Surrogate-model predictions

formula & theory & remark & work of separation W_sep [J/m^2] \\
\hline
I41/a BaWO4(001) on Pm-3m ScF3(100) & estimated r²SCAN+rVV10 & - & 1.19 \\
P6322 Ni3N(10-11) on P63/mmc WSe2(0001) & estimated r²SCAN+rVV10 & this method failed a lab check: work of separation & 1.4 \\